Estimates for ideal, clean interfaces

At the estimated r2SCAN+rVV10 level, Fm-3m HfN(100) on Pm-3n W(100) shows a work of separation W_sep of 3.5 J/m^2.
According to estimated r2SCAN+rVV10, Pmmn RuB2(001) covered by P63/mmc Ti3Al(10-10) has a work of separation W_sep of 6.2 J/m^2.
According to estimated r2SCAN+rVV10, P-421m AgYTe2(101) on Pnma GeS(100) has a work of separation W_sep of 0.3 J/m^2.
At the estimated r2SCAN+rVV10 level, I41/amd TiO2(112) covered by Im-3m Ta(110) (remark: this method failed a lab check: work of separation) shows a work of separation W_sep of 2.6 J/m^2.
At the estimated r2SCAN+rVV10 level, P6/mmm YSi2(10-11) covered by P6/mmm ScB2(10-11) shows a work of separation W_sep of 2.1 J/m^2.
At the estimated r2SCAN+rVV10 level, Im-3m K(100) covered by I41/amd YSi2(001) shows a work of separation W_sep of 1.1 J/m^2.
At the estimated r2SCAN+rVV10 level, R-3m RbYS2(0001) covered by P-3m1 PtTe2(0001) (remark: this method failed a lab check: work of separation) shows a work of separation W_sep of 0.3 J/m^2.
At the estimated r2SCAN+rVV10 level, P63mc CdSe(10-10) covered by P6/mmm AlB2(10-11) (remark: this method failed a lab check: work of separation) shows a work of separation W_sep of 0.8 J/m^2.